Machine-learning estimates, not calculations

ML-predicted hybrid DFT (HSE06) predicts that a nearest-neighbor Li_Hf–S_O pair in HfO2 [#29] has a binding energy (positive if they attract) (Li_Hf(-3) + S_O(0) → Li_Hf–S_O(-3)) of 0.93 eV.